Values estimated by a neural network for known or invented materials

[ML-r2SCAN+rVV10 with HSE06 band edges] Bi(0001)/scheelite-structured LiYF₄(112): n-type Schottky barrier height = 4.07 eV
[ML-r2SCAN+rVV10 with HSE06 band edges] Ag(111)/spinel-structured ZnGa₂O₄(001): n-type Schottky barrier height = 1.19 eV
[ML-r2SCAN+rVV10 with HSE06 band edges] Os(0001)/ZrO₂(101) (tetragonal zirconia type): n-type Schottky barrier height = 2.18 eV
[ML-r2SCAN+rVV10 with HSE06 band edges] Pt₃Sn(111)/X2 oxyorthosilicate-structured Y₂SiO₅(001): n-type Schottky barrier height = 3.88 eV
[ML-r2SCAN+rVV10 with HSE06 band edges] Ca(111) on BeAl2O4(101) (olivine structure): n-type Schottky barrier height = 3.29 eV
[ML-r2SCAN+rVV10 with HSE06 band edges] Zn(0001)/scheelite-structured LiYF₄(101): n-type Schottky barrier height = 3.87 eV
[ML-r2SCAN+rVV10 with HSE06 band edges] Cd(0001) on LaInO3(100) (orthorhombic perovskite structure): n-type Schottky barrier height = 1.29 eV
[ML-r2SCAN+rVV10 with HSE06 band edges] CuZn(110) on PbO(001) (litharge structure): n-type Schottky barrier height = 1.03 eV